# Neural-network predictions for possibly hypothetical materials (not calculations)

Crystal, Space group, System, Functional, Energy to exchange two nearby atoms [eV]
Pa4BaAl12, "Im-3m, No. 229", "pair of Al_Ba and Ba_Al antisite defects, charge: 0", ML-r²SCAN, 2.61
HfAg2, "P6/mmm, No. 191", "pair of Ag_Hf and Hf_Ag antisite defects, charge: 0", ML-r²SCAN, 1.48
iron monosilicide, "C2/m, No. 12", "pair of Fe_Si and Si_Fe antisite defects, charge: 0", ML-r²SCAN, 1.91
La5Mg4Sn, "P4/mmm, No. 123", "pair of Sn_La and La_Sn antisite defects, charge: 0", ML-r²SCAN, 1.50
TiRhCuZn, "F-43m, No. 216", "pair of Rh_Ti and Ti_Rh antisite defects, charge: 0", ML-r²SCAN, 0.90
indium sesquitelluride, "P6122, No. 178", "pair of In_Te and Te_In antisite defects, charge: 0", ML-r²SCAN, 2.69
SnGeSe3, "C2/m, No. 12", "pair of Sn_Ge and Ge_Sn antisite defects, charge: 0", ML-r2SCAN+rVV10, 0.84
Zr2PdC, "P63/mmc, No. 194", "pair of Pd_Zr and Zr_Pd antisite defects, charge: 0", ML-r²SCAN, 3.05